Estimates, from a fitted model

For each compound: ML-estimated phonon thermal conductivity [W/(m K)]; ML-estimated Debye temperature θ_D [kelvin]; ML-estimated thermal conductivity λ [W/(cm K)]; ML-estimated melting temperature T_m [kelvin]; ML-estimated compression modulus [GPa]
K6Ta1.67Nb2.33Zr22 3.4 210 0.105 1403 48
KCdBi 1.0 140 0.0134 796 22
TbAgS2 1.1 230 0.0098 1471 64
RuSi0.3Sb2Te0.7 (Im-3, no. 204) 1.9 260 0.0234 1265 90
CsYMgSe3 1.7 190 0.0110 1542 26
Ba5Al2Sb6 0.79 190 0.0092 1395 33
HfTeS 3.1 190 0.0313 1693 36
SmRu0.744Pt0.186Ge3 2.2 300 0.077 1444 110
Cd2HgSnSe4 0.59 160 0.0069 973 36
Mn0.04Fe0.96SiNi 5.4 450 0.0500 1410 180
NbRh2Se 3.0 240 0.075 1573 190
Sr0.4Eu0.6Ag4Sb2 0.50 160 0.063 1096 55
Nb4Pd0.2SiSn0.8Sb1.2 4.7 340 0.088 1898 140
H3O4F2 2.2 260 0.0175 212 11
In4SnTe7 0.78 160 0.0060 912 23
RbPrZnSe3 1.1 180 0.0096 1385 26
NbGaPd2 1.8 200 0.107 1587 170
Nb0.8Co0.96Ni0.04Sb 3.6 360 0.050 1589 150
GaGeSe3 2.6 200 0.0188 979 40
Na2GeS3 1.2 260 0.0161 928 27
Sm2Gd6Te9Ir10 2.6 210 0.0325 1918 110
Li8InAgGe3 1.8 360 0.124 1001 42
CuNbPb (F-43m, no. 216) 3.2 220 0.064 1194 110
TaVBe4 31 590 0.277 2090 180